Calculated results with some random noise added

approximate hybrid DFT (HSE06) run on α-Al2O3, defect pair of Ti on the Al site and F on the O site finished: ε(+/0) − Ev = 5.2 eV
approximate hybrid DFT (HSE06) run on quartz (O2Si) (P3_221), defect pair of interstitial Cu and Ge on the Si site finished: ε(2+/+) − Ev = 1.89 eV
approximate hybrid DFT (HSE06) run on monoclinic HfO2 (P2_1/c), defect pair of Sn on the Hf site and F on the O site finished: ε(+/−) − Ev = 3.96 eV
approximate hybrid DFT (HSE06) run on 4H-CSi (P6_3mc), defect pair of antisite Si on the C sublattice and B on the C site finished: ε(0/−) − Ev = 1.34 eV